Rough figures, taken from calculations and perturbed at random.

Approximate r²SCAN puts the lowest energy found relative to the nearest pair (charge -2, 4.04 Å apart) for La on Hf's site next to N on O's site in HfZrO4 (Pc, an ordered alloy) at about -0.2 eV.
The approximate PBE0 prediction for the binding energy (positive if they attract) (Nb_Hf(-1) + S_O(0) → Nb_Hf–S_O(-1)) of Nb on Hf's site next to S on O's site in monoclinic HfO2 (P21/c) (remark: a level of Nb_Hf–S_O may be missing) is about 0.46 eV.
System: rhodium-vacancy-assisted migration of rhodium-site manganese in Rh; functional: approximate r²SCAN; activation energy of diffusion: about 3.38 eV.
Question: For the C_O–V_O complex in α-Al2O3 (R-3c) (remark: the host may rearrange around C_O–v_O(-2); the host may rearrange around C_O–v_O(-3); a lower state of C_O–v_O(-3) may be missing), what is the transition level above valence band (-2/-3) in approximate HSE06? Answer: 7.6 eV.
Based on approximate r²SCAN, the lowest energy found relative to the nearest pair (charge +2, 4.5 Å apart) for the C_Ga–Ge_Ga complex in GaN (gallium nitride) is estimated at about 0.0 eV.
Turning to the single-layer PtSe2/PdTe2 interface, the approximate r²SCAN+rVV10 unrelaxed work of separation amounts to 0.2 J/m².
Going by approximate r²SCAN, the free energy of segregation to grain boundaries for Ta in Pt at 500 K should be -0.08 eV.
Modelling interfacial Mg occupying Al or Ga lattice sites in the Al0.25Ga0.75As/GaAs(001) heterostructure (1.56×10¹⁴ cm⁻²) with approximate r²SCAN, one finds that the segregation energy (from the interior of Al0.25Ga0.75As) is 0.0 eV.
In this work, the electron barrier for the Zr3Cu4Si2/AlGaAs2(110) interface (remark: this method failed its lab check) at the approximate r²SCAN with HSE06 band edges level is 0.63 eV.
At the approximate r²SCAN level, the segregation energy (from the interior of InP) for O in place of As or P at the interface of In0.5Al0.5As on InP(001) (1.43×10¹⁴ per cm²) is -0.33 eV.
The approximate r²SCAN+rVV10 with HSE06 band edges hole barrier from the lower sheet into the upper for monolayer PtSTe stacked on monolayer InSe (remark: this method failed a lab check: barrier for holes) is about -0.9 eV.
In the case of interfacial Bi occupying As or P lattice sites in the In0.5Ga0.5As/InP(001) heterostructure (0.72×10¹⁴ cm⁻²), the segregation energy (from the interior of In0.5Ga0.5As) from approximate r²SCAN is 0.08 eV.
